{"compound": "monoclinic C14H12O2Se", "space_group": "C2/c", "method": "ML-r2SCAN meta-GGA", "hole mass [m_e]": 7}
{"compound": "rhombohedral MnScO3", "space_group": "R3m", "method": "ML-r2SCAN meta-GGA", "hole mass [m_e]": 3}
{"compound": "cubic Tl3NbSe4", "space_group": "I-43m", "method": "ML-r2SCAN meta-GGA", "hole mass [m_e]": 0.9}
{"compound": "monoclinic La2Ag3SbTe6", "space_group": "C2/m", "method": "ML-r2SCAN meta-GGA", "hole mass [m_e]": 0.3}
{"compound": "trigonal Si16O31", "space_group": "P312", "method": "ML-r2SCAN+rVV10", "hole mass [m_e]": 5}
{"compound": "orthorhombic Al2Se2O", "space_group": "Imm2", "method": "ML-r2SCAN+rVV10", "hole mass [m_e]": 1.0}
{"compound": "triclinic Ca2PrSi4H9", "space_group": "P1", "method": "ML-r2SCAN meta-GGA", "hole mass [m_e]": 0.7}
{"compound": "triclinic MnSi16Ge3C14N4", "space_group": "P-1", "method": "ML-HSE06 with spin-orbit coupling where it matters, averaged at 300 K, over all directions", "mean hole mass in HSE06 [mₑ]": 1.2}
{"compound": "tetragonal ordered AlGaSe1.5S1.5", "space_group": "I422", "method": "ML-r2SCAN+rVV10, averaged at 300 K", "mean hole mass [mₑ]": 1.3}
{"compound": "trigonal Mg14Sn10Ge7BN31", "space_group": "P-31m", "method": "ML-r2SCAN meta-GGA", "hole mass [m_e]": 1.6}
{"compound": "monoclinic Nd2BeMnO6", "space_group": "C2/m", "method": "ML-r2SCAN+U", "hole mass [m_e]": 2.1}
{"compound": "trigonal Ca2PdPtO6", "space_group": "P-3m1", "method": "ML-r2SCAN meta-GGA", "hole mass [m_e]": 2.8}
{"compound": "orthorhombic AgGa3P2S2", "space_group": "Pmc21", "system": "carriers: holes", "method": "ML-HSE06 with spin-orbit coupling where it matters, averaged at 300 K, over all directions", "mean hole mass in HSE06 [mₑ]": 0.8}
{"compound": "triclinic LiZn(HPO4)(H2PO4)·H2O", "space_group": "P-1", "method": "ML-r2SCAN meta-GGA", "hole mass [m_e]": 12}
{"compound": "orthorhombic LaMnInSe3", "space_group": "Cmcm", "method": "ML-r2SCAN+rVV10", "hole mass [m_e]": 1.1}
{"compound": "monoclinic Rb3Na2OsO6", "space_group": "C2/m", "method": "ML-r2SCAN meta-GGA", "hole mass [m_e]": 10}
{"compound": "orthorhombic Nd3AlSe6", "space_group": "Cmc21", "method": "ML-r2SCAN+rVV10", "hole mass [m_e]": 0.9}
{"compound": "InPaHf2O8", "space_group": "I-4m2", "method": "ML-r2SCAN meta-GGA", "hole mass [m_e]": 1.7}
{"compound": "rhombohedral ordered K4.5Na1.5WO8", "space_group": "R3", "method": "ML-r2SCAN meta-GGA", "hole mass [m_e]": 30}
{"compound": "rhombohedral RbMnBrCl2", "space_group": "R-3m", "method": "ML-r2SCAN+U+rVV10", "hole mass [m_e]": 4}
{"compound": "rhombohedral Rb2BaWS4", "space_group": "R3m", "method": "ML-r2SCAN+rVV10", "hole mass [m_e]": 2.5}
{"compound": "orthorhombic RbHICl", "space_group": "Cmc21", "method": "ML-r2SCAN+rVV10", "hole mass [m_e]": 1.9}
{"compound": "monoclinic Sr3SbAs", "space_group": "P21/c", "method": "ML-r2SCAN+rVV10", "hole mass [m_e]": 1.5}
{"compound": "C12H19NNdGe", "space_group": "P-1", "method": "ML-r2SCAN+rVV10", "hole mass [m_e]": 6}
{"compound": "monoclinic HfGe11N16", "space_group": "Pm", "method": "ML-r2SCAN meta-GGA", "hole mass [m_e]": 2.6}
{"compound": "tetragonal Na2Cu2F7", "space_group": "I4/m", "method": "ML-r2SCAN+U", "hole mass [m_e]": 6}
{"compound": "Sr3Cd2Pb3I16", "space_group": "I41/acd", "method": "ML-r2SCAN+rVV10", "hole mass [m_e]": 2.3}
{"compound": "orthorhombic V2W2O11", "space_group": "Amm2", "method": "ML-r2SCAN meta-GGA", "hole mass [m_e]": 2.5}
{"compound": "monoclinic Cs4KRbYRuF12", "space_group": "Cm", "method": "ML-r2SCAN meta-GGA", "hole mass [m_e]": 48}
{"compound": "tetragonal GaH2AuCl8", "space_group": "I-4", "method": "ML-r2SCAN+U+rVV10", "hole mass [m_e]": 7}
{"compound": "KSb(HPO3)2", "space_group": "Cmc21", "method": "ML-r2SCAN+U", "hole mass [m_e]": 2.9}
{"compound": "monoclinic ordered LaTi2In0.6Ga0.4O7", "space_group": "C2", "method": "ML-r2SCAN meta-GGA", "hole mass [m_e]": 7}